Estimates from a network trained on simulations for real and hypothetical materials

ML-r²SCAN with HSE06's shift gives amorphous Ti60La21Ge19 oxide (remark: a learned potential made the glass; this method failed a lab check) a refractive index at a wavelength of 633 nm of 2.169.
ML-r²SCAN with HSE06's shift predicts that amorphous indium tin gallium zinc oxide (In$_{0.55}$Sn$_{0.19}$Ga$_{0.16}$Zn$_{0.1}$O$_{1.545}$) (remark: a learned potential made the glass; this method failed a lab check) has a refractive index at a wavelength of 633 nm of 2.088.
ML-r²SCAN with HSE06's shift predicts that a-Si-Hf-O (cation ratio Si:Hf = 56:44) (remark: a learned potential made the glass; this method failed a lab check) has a refractive index at a wavelength of 633 nm of 1.718.
ML-r²SCAN with HSE06's shift gives amorphous hafnium aluminum silicon oxide (Hf$_{0.44}$Al$_{0.35}$Si$_{0.21}$O$_{1.825}$) (remark: a learned potential made the glass; this method failed a lab check) a refractive index at a wavelength of 633 nm of 1.838.
ML-r²SCAN with HSE06's shift gives amorphous hafnium boron calcium sodium oxide (Hf$_{0.33}$B$_{0.27}$Ca$_{0.23}$Na$_{0.17}$O$_{1.38}$) (remark: a learned potential made the glass; this method failed a lab check) a refractive index at a wavelength of 633 nm of 1.791.
ML-r²SCAN with HSE06's shift predicts that amorphous tin indium silicon germanium oxide (Sn$_{0.52}$In$_{0.22}$Si$_{0.15}$Ge$_{0.11}$O$_{1.89}$) (remark: a learned potential made the glass; this method failed a lab check) has a refractive index at a wavelength of 633 nm of 1.958.
ML-r²SCAN with HSE06's shift gives a-HfGeON (29.4 at.% Hf, 5.2 at.% Ge, 57.5 at.% O and 7.8 at.% N) (remark: a learned potential made the glass; this method failed a lab check) a refractive index at a wavelength of 633 nm of 2.136.
ML-r²SCAN with HSE06's shift gives amorphous Sc80Au20 oxide (remark: a learned potential made the glass; this method failed a lab check) a refractive index at a wavelength of 633 nm of 2.173.
ML-r²SCAN with HSE06's shift predicts that a-Si$_{0.529}$N$_{0.471}$:H (32 at.% H, density 2.041 g/cm³) (remark: a learned potential made the glass; this method failed a lab check) has a refractive index at a wavelength of 633 nm of 1.981.
ML-r²SCAN with HSE06's shift predicts that amorphous tantalum silicon magnesium oxide (Ta$_{0.6}$Si$_{0.34}$Mg$_{0.06}$O$_{2.24}$) (remark: a learned potential made the glass; this method failed a lab check) has a refractive index at a wavelength of 633 nm of 1.862.
ML-r²SCAN with HSE06's shift gives a-ScSiON (21.7 at.% Sc, 17.1 at.% Si, 50.2 at.% O and 11 at.% N) (remark: a learned potential made the glass; this method failed a lab check) a refractive index at a wavelength of 633 nm of 1.938.
ML-r²SCAN with HSE06's shift gives amorphous zirconium tin aluminum oxide (Zr$_{0.67}$Sn$_{0.22}$Al$_{0.11}$O$_{1.945}$) (remark: a learned potential made the glass; this method failed a lab check) a refractive index at a wavelength of 633 nm of 2.107.
ML-r²SCAN with HSE06's shift predicts that a-HfZrON (20.4 at.% Hf, 18.1 at.% Zr, 30.8 at.% O and 30.8 at.% N) (remark: a learned potential made the glass; this method failed a lab check) has a refractive index at a wavelength of 633 nm of 2.552.
ML-r²SCAN with HSE06's shift predicts that amorphous tantalum yttrium aluminum oxide (Ta$_{0.52}$Y$_{0.36}$Al$_{0.12}$O$_{2.02}$) (remark: a learned potential made the glass; this method failed a lab check) has a refractive index at a wavelength of 633 nm of 2.028.
ML-r²SCAN with HSE06's shift gives amorphous silicon lanthanum tungsten oxide (Si$_{0.49}$La$_{0.34}$W$_{0.17}$O$_{2}$) (remark: a learned potential made the glass; this method failed a lab check) a refractive index at a wavelength of 633 nm of 1.778.
ML-r²SCAN with HSE06's shift predicts that a-AlBON (31.2 at.% Al, 11.5 at.% B, 43.5 at.% O and 13.7 at.% N) (remark: a learned potential made the glass; this method failed a lab check) has a refractive index at a wavelength of 633 nm of 1.733.
ML-r²SCAN with HSE06's shift predicts that amorphous Ta62W26Ti12 oxide (remark: a learned potential made the glass; this method failed a lab check) has a refractive index at a wavelength of 633 nm of 2.065.
ML-r²SCAN with HSE06's shift predicts that amorphous germanium titanium aluminum oxide (Ge$_{0.58}$Ti$_{0.22}$Al$_{0.2}$O$_{1.9}$) (remark: a learned potential made the glass; this method failed a lab check) has a refractive index at a wavelength of 633 nm of 1.790.
ML-r²SCAN with HSE06's shift predicts that amorphous Hf28Mg25Se25Sn22 oxide (remark: a learned potential made the glass; this method failed a lab check) has a refractive index at a wavelength of 633 nm of 1.950.
ML-r²SCAN with HSE06's shift predicts that amorphous Hf88Al7Y5 oxide (remark: a learned potential made the glass; this method failed a lab check) has a refractive index at a wavelength of 633 nm of 2.068.
ML-r²SCAN with HSE06's shift predicts that amorphous V50Si32Y18 oxynitride with 19% N (remark: a learned potential made the glass; this method failed a lab check) has a refractive index at a wavelength of 633 nm of 2.048.
ML-r²SCAN with HSE06's shift gives amorphous titanium barium boron oxide (Ti$_{0.72}$Ba$_{0.24}$B$_{0.04}$O$_{1.74}$) (remark: a learned potential made the glass; this method failed a lab check) a refractive index at a wavelength of 633 nm of 2.143.
ML-r²SCAN with HSE06's shift predicts that amorphous phosphorus bismuth tantalum zirconium oxide (P$_{0.44}$Bi$_{0.25}$Ta$_{0.19}$Zr$_{0.12}$O$_{2.19}$) (remark: a learned potential made the glass; this method failed a lab check) has a refractive index at a wavelength of 633 nm of 1.920.
ML-r²SCAN with HSE06's shift gives amorphous Si65Y26Sr9 oxide (remark: a learned potential made the glass; this method failed a lab check) a refractive index at a wavelength of 633 nm of 1.647.